Approximate values: calculated results with some random noise added.

Going by approximate r2SCAN+rVV10, the unrelaxed separation energy per unit area for monolayer SnO on Nb2CS2 should be 0.34 J/m^2.
The table lists the approximate r2SCAN with HSE06 band edges Schottky barrier to the valence band for Ti3Rh5 on 3C-SiC(001) (remark: this method failed its lab check) as 1.85 eV.
The short answer is that the approximate PBE0 (0/-) charge transition level above the VBM for Sn incorporated on the Si sublattice (SnSi) in quartz (silicon(IV) oxide) (P3₂21, #154) is 6.88 eV.
Going by approximate r2SCAN (VASP, unrelaxed, k points: 2, spin orbit: False), the dopant segregation energy referenced to the bulk for the As-on-Si defect in atomic layer 1 (site 1, next to 4 Si atoms) of the Si/amorphous Pt₀.₅₀Si₀.₅₀ junction, sample 1 should be about -0.85 eV.
The binding energy for neutral defects (positive if bound) obtained with approximate HSE06 for the B-Ga pair (BAl–GaAl) in wurtzite aluminium nitride (P6₃mc, #186) is 0.01 eV.
In this work, the (0/-) charge transition level above the VBM for the Mg-N pair (MgSc–NO) in cubic scandium sesquioxide (Ia3̄, #206) at the approximate HSE06 level is about 2.50 eV.
Applied to Mg migration by the vacancy mechanism in ZnTe (F-43m, zinc-blende, on Zn's site, paired with a vacancy of Zn, charge -2), approximate HSE06 gives the highest solute-jump saddle-point energy Esp as about 0.91 eV.
The approximate r2SCAN data give the ΔE (replacing N in GaN atomic layer 6, with respect to the main interface site) for the Al₀.₂₅Ga₀.₇₅N/GaN(0001) heterostructure with an interfacial N atom replaced by C (areal density 2.85 × 10¹⁴ cm⁻²) as 0.0 eV.
The table lists the approximate r2SCAN (Ansatz, unrelaxed, spin orbit: False) shift in the Schottky barrier for electrons for the B dopant occupying Si site 2 in plane 1 of an amorphous Hf₀.₅₀Si₀.₅₀ contact to Si (1 Hf and 3 Si nearest neighbors, sample 4) as 0.0 eV.
The dopant segregation energy referenced to the bulk for substitutional Sb on Ge site 3 of plane 4, with 1 Ge and 3 Si nearest neighbors, in sample 6 of an amorphous Ti₀.₅₀(Si,Ge)0.50 contact to Si₀.₅Ge₀.₅, according to approximate r2SCAN (VASP, relaxed, k points: 4, spin orbit: False), is -0.38 eV.
The value we adopt for the approximate r2SCAN highest solute-jump saddle-point energy Esp of vacancy-assisted diffusion of substitutional S on N sites in aluminium nitride (AlN) (P6₃mc, #186, wurtzite, 2+ charge state) (remark: The guest and the vacancy have formal charges of one sign, so they may repel, and be kept together only by the definition) is 4.35 eV.
For the S-doped Ru (101̄2) GB (substitutional, tight site), we find the approximate r2SCAN (Ansatz, on a learned potential's structure, mesh ang: 32) segregation energy normalized by the number of defects to be about -1.7 eV.
If approximate r2SCAN is used for Zn_Ga or Zn_In at the In₀.₅Ga₀.₅As/InP(001) interface (areal density 0.72 × 10¹⁴ cm⁻²), the resulting dopant energy at the interface relative to that in bulk In₀.₅Ga₀.₅As is about 0.0 eV.
The approximate r2SCAN segregation energy normalized by the number of defects for a Σ19(331) grain boundary in Cu with S in hole 1 and S in hole 2, in a 2-fold cell is -1.06 eV.
Next is Fe in place of Ga or In at the interface of In0.5Ga0.5P on GaAs(001) (1.56×10¹⁴ per cm²), where approximate r2SCAN puts the band offset shift (In₀.₅Ga₀.₅P − GaAs) at 0.0 eV.
Density functional theory with approximate r2SCAN puts the upper bound to the energy barrier for migration in three dimensions for Ga migration by the vacancy mechanism in TiO2 (P42/mnm, rutile, on Ti's site, paired with a vacancy of Ti, charge -5) (remark: The guest and the vacancy have formal charges of one sign, so they may repel, and be kept together only by the definition) at 1.58 eV.
